material=Be2Pr [Fd-3m, no. 227], property=ML-estimated Debye temperature, value=350 K